- AuGeTe (Pca21): ML-r2SCAN meta-GGA absorption of a small sphere in water (400 to 700 nm) 11.6 μm²/μm³
- Ca2Ir4Ga3Ge (P-4m2): ML-r2SCAN meta-GGA absorption of a small sphere in water (400 to 700 nm) 17.1 μm²/μm³
- V2ZnGa3Ag2Pd6Au6 (C2/c): ML-r2SCAN meta-GGA absorption of a small sphere in water (400 to 700 nm) 16.4 μm²/μm³
- Cu6GeAg2 (Immm): ML-r2SCAN meta-GGA absorption of a small sphere in water (400 to 700 nm) 22.2 μm²/μm³
- Y5Al6Si2Pd2 (C2/c): ML-r2SCAN meta-GGA absorption of a small sphere in water (400 to 700 nm) 14.7 μm²/μm³
- KBa5Bi6O18 (P3): ML-r2SCAN meta-GGA absorption of a small sphere in water (400 to 700 nm) 6.34 μm²/μm³
- Mg12ZnIn6 (P4/mmm): ML-r2SCAN meta-GGA absorption of a small sphere in water (400 to 700 nm) 6.08 μm²/μm³
- Mg3MnRh4 (Im-3m): ML-r2SCAN meta-GGA absorption of a small sphere in water (400 to 700 nm) 19.3 μm²/μm³
- Zr6Pt5Au (Cmmm): ML-r2SCAN meta-GGA absorption of a small sphere in water (400 to 700 nm) 24.3 μm²/μm³
- CaRuC2 (Amm2): ML-r2SCAN meta-GGA absorption of a small sphere in water (400 to 700 nm) 14.2 μm²/μm³
- ZrTiCoPd (F-43m): ML-r2SCAN meta-GGA absorption of a small sphere in water (400 to 700 nm) 16.3 μm²/μm³
- Ca3IrGa3Ge2 (P-62m): ML-r2SCAN meta-GGA absorption of a small sphere in water (400 to 700 nm) 14.3 μm²/μm³
- CaCu5Zr7 (Imm2): ML-r2SCAN meta-GGA absorption of a small sphere in water (400 to 700 nm) 17.1 μm²/μm³
- La2Ir4Sb3As (P21/c): ML-r2SCAN meta-GGA absorption of a small sphere in water (400 to 700 nm) 14.8 μm²/μm³
- Hf3Sb2Te2Pd9 (P4/mmm): ML-r2SCAN meta-GGA absorption of a small sphere in water (400 to 700 nm) 14.7 μm²/μm³
- Mg2Fe5Ir2Pd3Pt6 (I4/mmm): ML-r2SCAN meta-GGA absorption of a small sphere in water (400 to 700 nm) 11.8 μm²/μm³